Estimated by a model fitted to DFT

Task: estimate the estimated DFT (r2SCAN) result for interstitial Lu diffusion in InP (F-43m) (zinc-blende, 1+ charge state).
Answer: migration barrier 1.2 eV